Crystal	Theory	Remark	Modulus of elasticity [GPa]
amorphous Si49Ti28Ge23 oxide	ML-r2SCAN+rVV10	a learned potential made the glass	59
amorphous Te-Ge-Si (12 at.% Ge and 4 at.% Si, balance Te)	ML-r2SCAN+rVV10	a learned potential made the glass	19
amorphous Ta-Nb-Si-Pd (18 at.% Nb, 6 at.% Si and 3 at.% Pd, balance Ta)	ML-r2SCAN meta-GGA	a learned potential made the glass; the modulus is about 15% above a fully relaxed glass's	142
amorphous Ge31P6Hf63	ML-r2SCAN+rVV10	a learned potential made the glass	131
amorphous HfYON (21.5 at.% Hf, 21.5 at.% Y, 20.5 at.% O and 36.5 at.% N)	ML-r2SCAN+rVV10	a learned potential made the glass	128
amorphous Sb52As20S17Te11	ML-r2SCAN+rVV10	a learned potential made the glass	28
amorphous hafnium titanium scandium oxide (Ti/(Hf+Ti+Sc) = 0.15, Sc/(Hf+Ti+Sc) = 0.1)	ML-r2SCAN+rVV10	a learned potential made the glass	146
amorphous Si45Al22B18Ba15 oxide	ML-r2SCAN+rVV10	a learned potential made the glass	56